Neural-network predictions for possibly hypothetical materials

When NbIn5Si (Pnma) is calculated with ML-r²SCAN, the width of the hyperbolic region is 0.00 eV.
When YMn2Si2C (P4/mmm) is calculated with ML-r²SCAN, the width of the hyperbolic region is 0.00 eV.
We ran ML-r²SCAN on Mg3AuSn2 (P4/mmm) and found that its width of the hyperbolic region is 0.00 eV.
We ran ML-r²SCAN on ScIr2Si2 (I4/mmm) and found that its width of the hyperbolic region is 0.00 eV.
We ran ML-r²SCAN on CaAg8Sb2 (C2/m) and found that its width of the hyperbolic region is 0.00 eV.
When La3AgZn2 (P4/mmm) is calculated with ML-r²SCAN, the width of the hyperbolic region is 0.00 eV.
We ran ML-r²SCAN on Hf3RhIr2Sc3 (R-3m) and found that its width of the hyperbolic region is 0.00 eV.
When Ca6MgAg2 (Immm) is calculated with ML-r²SCAN, the width of the hyperbolic region is 0.00 eV.
We ran ML-r²SCAN on Ca5Zn5Si6Ag5As4 (Cmmm) and found that its width of the hyperbolic region is 0.26 eV.
We ran ML-r²SCAN on Lu3Ni4Si4 (P-1) and found that its width of the hyperbolic region is 0.00 eV.
When W2CoRh (P4/mmm) is calculated with ML-r²SCAN, the width of the hyperbolic region is 0.00 eV.
When Cu15Zn4Mg (P4/mmm) is calculated with ML-r²SCAN, the width of the hyperbolic region is 0.00 eV.